Surrogate-model predictions

Calculations on a nearest-neighbor pair of a Na atom at an interstitial site and a Mn interstitial in monoclinic HfO2 with ML-estimated HSE06 yield a complex binding energy, Mn_i(-1) + Na_i(+1) → Mn_i–Na_i(0) of 0.53 eV.

Calculations on a complex of substitutional arsenic on the aluminum sublattice and carbon on the aluminum site in α-Al2O3 (space group R-3c) with estimated HSE06 (remark: shallow levels aren't counted) yield a transition level for -1/-3 relative to the VBM of 5.81 eV.

Calculations on N_i [+3] in 4H-SiC with ML-predicted HSE06 yield a migration barrier of 1.73 eV.

Calculations on In on Zr's site next to Si on Zr's site in baddeleyite (ZrO2) with estimated HSE06 yield a binding energy (positive if they attract) (In_Zr(-1) + Si_Zr(-2) → In_Zr–Si_Zr(-3)) of -0.1 eV.